Estimates, from a fitted model

# ML-estimated fundamental band gap [eV]; ML-estimated Young's modulus [GPa]; ML-estimated Vickers hardness [gigapascals]; ML-estimated high-frequency dielectric constant
Cs0.9K0.1GdHgSe3 is 2.49, 37.6, 1.3, 6.0
Cu3TaS3.9Se0.1 is 2.77, 60, 3.0, 5.5
Li2Zn2Se4O11 is 5.13, 53, 3.1, 3.2
LiAuCl4O12 is 3.17, 24.4, 1.6, 3.0
HfSe5Sm2 is 0.85, 92, 3.0, 10
monoclinic H6C6BrNO3 [P2_1/c] is 3.49, 16.2, 1.2, 2.8
Cs2In2SnO6 is 3.16, 85, 4.8, 3.5
InP0.84Sb0.16 is 0.97, 78, 4.2, 11
Sr(TmSe2)2 is 2.33, 75, 2.5, 6.1
GaP0.77Sb0.23 [F-43m] is 1.76, 119, 7.7, 10
GaTa2NO5 is 2.93, 271, 12, 5.4
Zn3As0.97P1.03 is 0.98, 89, 3.5, 12
Mn2Mo3S8 is 1.21, 95, 3.7, 11
Sr4Al2Cu6Ge3Se16 is 1.98, 60, 3.4, 6.6
Ba1.007Te0.6993S0.2457Sb0.049 is 2.54, 48.5, 1.6, 5.5
KZnInTe3 is 1.69, 28.9, 1.1, 6.6
CsAlH4 is 6.00, 13.8, 1.2, 2.6
Pr3W0.94V0.06O6Cl3 is 3.40, 120, 4.4, 4.3
Bi3YS4.8O1.2 is 0.92, 68, 1.7, 12
YHTe is 1.88, 120, 4.0, 9
Mg0.22Ga1.78O3 is 5.12, 210, 13, 3.4
TiSbAu2Br7 is 1.61, 19.6, 0.9, 5.9
Ca2B4H2O9 is 6.83, 102, 5.6, 2.7
Ba3CuPtS6 is 1.50, 67, 3.0, 6.2
Dy4Ge(SO)4 is 2.67, 128, 6.1, 5.3
Zn3Ag2Se4 is 1.77, 56, 1.2, 6.6
Bi2Sn3O0.2Te5.8 is 0.24, 48.4, 0.59, 38
Cs0.2Rb0.8BiS2 is 1.29, 43.4, 1.0, 7.1
Cs3AsBiCl9 is 2.86, 19.9, 0.72, 3.7
Cs2SnI0.3Br5.7 is 2.64, 15.1, 0.73, 3.3
Mg0.17Mn0.83SiN2 is 3.75, 231, 14, 4.9
MgBeGe2Sb2P2 is 1.21, 86, 6.0, 11